Neural-network predictions (not calculations)

Task: estimate the ML-r²SCAN+rVV10 result for CdS₄Ta₂ [P3m1, #156].
Answer: states at Fermi level 0.298 per eV per atom

Task: estimate the ML-DFT-r2SCAN result for La₂OY₂ [P4/mmm, #123].
Answer: states at Fermi level 0.80 per eV per atom

Q: What does ML-DFT-r2SCAN give for Bi₆HHg [P6/mmm, #191]?
A: The states at Fermi level is 0.423 per eV per atom.

Task: estimate the ML-r²SCAN+U result for Cu₃O₇Sr₂Y [Pmmm, #47].
Answer: states at Fermi level 0.182 per eV per atom

Task: estimate the ML-r²SCAN+rVV10 result for La₁₁S₃₆Th₁₁ [P1, #1].
Answer: states at Fermi level 0.262 per eV per atom

Task: estimate the ML-DFT-r2SCAN result for AsC₂GaV₄ [P6̄m2, #187].
Answer: states at Fermi level 0.528 per eV per atom

Task: estimate the ML-DFT-r2SCAN result for Mn₂N₂Sm [P6₃/mmc, #194].
Answer: states at Fermi level 0.340 per eV per atom

Task: estimate the ML-DFT-r2SCAN result for Mg2Ni3Sn [P63/mmc].
Answer: states at Fermi level 0.476 per eV per atom